According to ML-r²SCAN, Gd3 La2 P1 Pd8 (Pmmm, No. 47) has an incompressibility of 98 GPa. According to ML-r²SCAN, CaSc2Te4 (Fmm2) has an electronic part of the relative permittivity at the r²SCAN level of 10. According to ML-r2SCAN+U, Al2 Mo1 Ni1 O8 Si1 (P4/nmm, No. 129) has a formation energy from the elements of -2.6 eV/atom. According to ML-r²SCAN, a neutral Bi vacancy in Ag1 Bi1 Cd1 Y5 (Fmmm, No. 69) (Bi-rich growth conditions) has a ΔEf of 3.7 eV. According to ML-r2SCAN+rVV10, amorphous Fe67Si21Ga12 oxide (remark: a learned potential made the glass) has an energy of formation ΔEf of -2.3 eV/atom. At the ML-r2SCAN+rVV10 level, glassy (SnO2)0.537(La2O3)0.208(In2O3)0.134(ZnO)0.121 (remark: a learned potential made the glass) shows an energy of formation ΔEf of -2.4 eV/atom. According to ML-G0W0 with spin-orbit coupling, Li4Mg2B9Se2S9 (P31m) has an estimated band gap of 2.6 eV. According to ML-r2SCAN+rVV10, a dilute Sn solute in antimony (Sb) (R-3m, No. 166) has a solution enthalpy referenced to the pure solute element of 0.1 eV. According to ML-r2SCAN+rVV10, glassy (SnO2)0.678(Al2O3)0.111(WO3)0.211 (remark: a learned potential made the glass) has an energy of formation ΔEf of -2.1 eV/atom. According to ML-r2SCAN+rVV10, Ag1 Al2 Ga1 Li2 Se6 (P2_1/c, No. 14) has an average lattice thermal conductivity κL at 300 K without isotope scattering (Boltzmann transport equation, r2SCAN) of 1.1 W/(m·K). According to ML-r2SCAN with HSE06's shift, glassy (Al2O3)0.347(P2O5)0.202(SnO2)0.387(K2O)0.065 (remark: a learned potential made the glass; this method failed a lab check) has an estimated Tauc gap energy ET of 4.3 eV. At the ML-r²SCAN level, technetium in tungsten at 900 K shows a free energy of grain boundary segregation of -0.6 eV. According to ML-r²SCAN, a neutral Te vacancy in Ga1 In1 Se1 Si1 Te1 (P3m1, No. 156) (Te-rich growth conditions) has a ΔEf of 2.0 eV. According to ML-HSE06 with spin–orbit coupling, Ge/ZnS0.125Se0.875 on Ge(001) (remark: this method failed a lab check) has a conduction-band edge of ZnS0.125Se0.875 above that of Ge of 0.1 eV. According to ML-r²SCAN, the Ag2 Pt1(112) surface (Cmme, No. 67) has a surface energy σ of 1.2 J/m². According to ML-r2SCAN+rVV10, the HfZrS6 bilayer (remark: this method failed a lab check) has a separation work of 0.32 J/m². According to ML-r²SCAN, Hg6Ge2O7 (Ibca) (at 300 K) has an isotopically pure κph of 0.9 W/(m·K). At the ML-r²SCAN level, glassy (SiO2)0.96(ZnO)0.04 (remark: a learned potential made the glass) shows a static dielectric constant of 3.9. At the ML-r²SCAN level, Be3Pt on an a-HfSiO4 substrate (remark: a learned potential made the glass) shows a work of separation with slabs frozen at the interface geometry of 2.4 J/m². According to ML-r2SCAN+rVV10, a Pt(110)/BaMg2As2(0001) stack (remark: this method failed a lab check) has an interface separation energy of 2.9 J/m². At the ML-r²SCAN level, As10 In13 Na3 (P4_2/mmc, No. 131) shows an estimated band gap of 0.0 eV. At the ML-r2SCAN+rVV10 with HSE06 band edges level, Fe on Bi's site in Ag3Bi3GeS8 (R-3m) (in the growth that favours it most) (remark: further charges may be stable) shows an E_form (EF at midgap) of 0.7 eV. According to ML-r²SCAN, the Cr1 Pd2 Ru1(101) surface (I4/mmm, No. 139) has a surface energy σ of 2.1 J/m². According to ML-r2SCAN+rVV10, the (131) surface of Cs2Li2PaS4 (C2/m) has an ionisation energy of 2.4 eV.